Surrogate-model predictions

At the ML-HSE06 level, the nearest-neighbour pair of one Mn atom in place of a host Ga atom and Sb occupying one Ga site in beta-Ga2O3 [C2/m] shows a binding energy (positive if they attract) (between neutral defects) of 1.12 eV.
According to estimated HSE06, B on In's site next to I on O's site in bixbyite In2O3 [Ia-3] (remark: shallow levels aren't counted) has a location of ε(+4/+3) above the valence band edge of 0.22 eV.
At the ML-predicted HSE06 level, the Na_Si-V_Si complex in beta-Si3N4 (remark: shallow levels aren't counted) shows a transition level above valence band (0/-1) of 1.25 eV.
At the ML-predicted HSE06 level, a complex of a C_O substitution and Zr at a Si site in Si2N2O [Cmc21] shows a binding energy (positive if they attract) (C_O(-1) + Zr_Si(0) → C_O–Zr_Si(-1)) of -0.01 eV.
According to surrogate HSE06, Sb_int [+1] in TiO2 (anatase) has an energy barrier for diffusion (excluding formation) of 1.14 eV.
At the estimated r2SCAN level, the N interstitial with charge +3 in rhombohedral YOF shows a rate-limiting migration barrier of 1.11 eV.
According to ML-predicted HSE06, an interstitial F atom next to an extra Cu atom between lattice sites in 4H-SiC (remark: shallow levels aren't counted) has a transition level below conduction band (+2/0) of 2.62 eV.
At the ML-estimated HSE06 level, a nearest-neighbor pair of a missing O atom and a Be_Ga substitution in InGaZnO4 [P2/m] (an ordered alloy) shows a binding energy when E_F lies at mid-gap of 1.43 eV.
According to ML-HSE06, Ni at an interstitial site and Si substituting for O on neighbouring sites in monoclinic HfO2 [P21/c] has a binding energy of the +2 complex of 1.31 eV.
According to ML-HSE06, a complex of the Zr-on-Si substitution and Na substituting for Si at nearest-neighbour separation in α-quartz SiO2 [P3221] has a binding energy of the neutral pair of 1.18 eV.
At the ML-estimated r2SCAN level, the interstitial Cr atom in the +3 charge state in LaAlO3 [R-3c] (rhombohedral) shows an activation energy for migration of 2.31 eV.
At the ML-estimated HSE06 level, the Cl_O substitutional defect with the I-on-O substitution as its nearest neighbour in MgO [Fm-3m] shows a binding energy (positive if they attract) (Cl_O(+1) + I_O(+3) → Cl_O–I_O(+4)) of -0.61 eV.
According to ML-predicted HSE06, the Ag_Si-As_Si pair in diamond cubic Si has a binding energy at E_F = the conduction band's bottom of 1.35 eV.
According to surrogate HSE06, the Ca-on-Ga substitution next to one Hf atom in place of a host Ga atom in hexagonal GaN has a binding energy (positive if they attract) (Ca_Ga(-1) + Hf_Ga(+1) → Ca_Ga–Hf_Ga(0)) of 0.57 eV.
According to ML-r2SCAN, the +1 state of In interstitial in ZrSiO4 [I41/amd] (zircon-type) has a diffusion barrier of 0.18 eV.
At the ML-estimated HSE06 level, the nearest-neighbour configuration of the Sr-on-Zr substitution and the Ta-on-Zr substitution in baddeleyite (ZrO2) shows a binding energy (positive if they attract) (Sr_Zr(-2) + Ta_Zr(0) → Sr_Zr–Ta_Zr(-2)) of 0.13 eV.